1. tetragonal holmium manganese vanadium oxide HoMn4V4O19 (space group I-42m, #121): ML-r2SCAN+U and HSE06 ε(0) 16
2. orthorhombic scandium vanadium nickel oxide ScV26Ni2O38 (space group Cmcm, #63): ML-r2SCAN+U and HSE06 ε(0) 14
3. ZrZn deposited on Ge (111): ML-r2SCAN with HSE06 band edges (remark: this method failed a lab check) barrier height Φ_Bn 0.5 eV
4. monoclinic RbH23C36N4O6 (space group C2/c, #15): ML-r2SCAN+rVV10 electron effective mass 7 mₑ
5. monoclinic SrCu3TcSnGe2Ru (space group P2/m, #10): ML-DFT (r2SCAN) bulk modulus 104 GPa
6. triclinic gadolinium scandium oxide Gd5Sc11O24 (space group P1, #1): ML-DFT (r2SCAN) (remark: without LO-TO splitting) maximum zone-center phonon frequency (no LO-TO splitting) 668 cm⁻¹
7. AuPt3 (space group R-3m), (10-14) surface: ML-DFT (PBEsol) E_vac − E_F 5.7 eV
8. monoclinic Y4SbPtO12 (space group C2, #5): ML-DFT (r2SCAN) ΔH_f -2.6 eV atom⁻¹
9. AgNbO3/KTaO3 heterostructure grown on SrTiO3(001): an ML model of a dielectric-dependent hybrid + SOC (remark: this method failed a lab check) conduction band lineup (KTaO3 measured from AgNbO3) 0.6 eV
10. triclinic indium molybdenum oxide In4Mo2O11 (space group P1, #1): ML-GW (G0W0 from r2SCAN) estimated VBM–CBM gap 1.4 eV
11. In3AsSe3 (space group Pm): ML-hybrid DFT (HSE06) estimated VBM–CBM gap 1.0 eV
12. amorphous Ga2O3-SiO2-P2O5-ZrO2 (molar ratio 23.7:46:20.1:10.1): ML-r2SCAN+rVV10 (remark: a learned potential made the glass) Young modulus 62 GPa
13. film of ZrN (100) on AlAs (110): ML-r2SCAN+rVV10 with HSE06 band edges (remark: this method failed a lab check) barrier height Φ_Bn 1.0 eV
14. β-AlGaO3/β-Al0.75In0.25GaO3 heterostructure grown on β-Al1.5In0.5O3(010): an ML model of a dielectric-dependent hybrid + SOC (remark: this method failed a lab check) valence band lineup (β-AlGaO3 measured from β-Al0.75In0.25GaO3) 0.0 eV
15. MgF2 (110)/CeO2 (110) junction: ML-r2SCAN+rVV10 with HSE06 band edges valence band lineup (MgF2 measured from CeO2) -3.1 eV
16. Cs2PdS (space group Cmcm), Pd and S on each other's sites, charge: 0: ML-r2SCAN+rVV10 formation energy of a close antisite pair 2.2 eV
17. monoclinic FrCsSiGe6Se9S2 (space group C2/m, #12): ML-r2SCAN+rVV10 effective hole mass 2.8 mₑ
18. Ag3Sn (100) covered by rhombohedral MoS2 (0001): ML-r2SCAN+rVV10 (remark: this method failed a lab check) work of separation (WoS) 0.5 J/m²
19. hexagonal SrCuBSe3 (space group P6_3/m, #176): ML-hybrid DFT (HSE06) (remark: without LO-TO splitting) maximum zone-center phonon frequency (no LO-TO splitting) 758 cm⁻¹
20. Sr2ZnScO5 (space group Cmc21): ML-DFT (r2SCAN) estimated VBM–CBM gap 0.0 eV
21. monoclinic Zr5Ti4Al3In10Ir (space group P2_1, #4): ML-DFT (r2SCAN) plasma frequency 2.3 eV
22. monoclinic hafnium aluminum iron carbide Hf3Al10Fe5C18 (space group Pc, #7): ML-DFT (r2SCAN) plasma frequency 1.2 eV
23. hexagonal holmium tantalum boride HoTaB4(10-12) slab (space group P6/mmm, #191): ML-RPBE RPBE adsorption energy of N -1.3 eV
24. tetragonal Ti-Ni-Ga compound Ti3Ni4Ga(1 1 5) slab (space group P4/mmm, #123): ML-DFT (r2SCAN) COOH adsorption energy (r2SCAN) -2.5 eV